Machine-learning estimates, not calculations

[ML-estimated r2SCAN+rVV10] AuSn₄(010) with a ThRh₃(100) overlayer: work of separation = 3.92 J/m²
[ML-estimated r2SCAN+rVV10] MoN(101̄0) with a Gd₂BiO₂(001) overlayer: work of separation = 2.78 J/m²